# Learned estimates of DFT results for real and hypothetical materials (not simulated directly)

## Sr4MnO5 [I4/m, No. 87]
ML-r2SCAN+U results
vibrational Helmholtz energy A_vib at 1000 K: -326 meV atom⁻¹

## CuGaZn2 [P-4m2, No. 115]
ML-r2SCAN+rVV10 results
vibrational Helmholtz energy A_vib at 1000 K: -439 meV atom⁻¹